Properties predicted by machine learning for known or invented materials.

Ta2Sn2S7 in P21/m; ML-r2SCAN+rVV10; hole eff. mass (c direction) 1.41 m_0
SrAgSeCl in R-3m; ML-r2SCAN+rVV10; hole eff. mass (c direction) 12.3 m_0